compound  space group  system  method  E_f [eV]
Dy4S7  Pc  neutral vacancy on the S sublattice, S-rich conditions  ML-r2SCAN  0.80